Estimates, from a fitted model

Columns: ML-estimated band-gap energy [electronvolts]; ML-estimated thermal conductivity [W m⁻¹ K⁻¹]; ML-estimated bulk modulus [GPa]
aluminium selenite is 5.17, 3.11, 29.8
Ge0.03P0.97 is 1.17, 8.6, 25.1
AgNbS4Tl2 is 2.12, 0.500, 24.6
ZnSe0.04S0.96O4 is 6.31, 2.54, 70
Ba2SiSe4 [Pnma, No. 62] is 3.01, 0.82, 33.0
SnAl5Sb3Te is 1.33, 9.0, 53
Gd2Sn2S2O5 is 2.80, 3.03, 119
Bi3Te3ICl2 is 0.56, 0.63, 24.8
Sn2TaPO5 is 2.52, 2.16, 40.7
Nd2Sc0.9Fe0.1SbS7 [Fd-3m, No. 227] is 1.35, 0.79, 66
Hg3Bi2Se2Cl8 is 3.09, 0.377, 24.2
K5SiP3 is 1.69, 1.25, 21.9
La2HfSe5 is 0.97, 1.08, 71
Cu2Rb2SiS4 is 3.04, 0.90, 32.8
Ge0.51Sn0.49Bi4Te7 is 0.20, 0.77, 35.4
Ba5Bi3 is 0.16, 0.88, 28.9